Machine-learning estimates, not calculations

With ML-estimated HSE06, we obtain for a V_O vacancy beside a gallium atom occupying an oxygen site in monoclinic ZrO2 (P21/c) a complex binding energy for total charge -2 of 1 eV.

With ML-HSE06, we obtain for substitutional Li on the Ga sublattice next to an O_i interstitial in β-Ga2O3 (C2/m) (remark: shallow levels aren't counted) a transition level above valence band (+1/0) of 1.24 eV.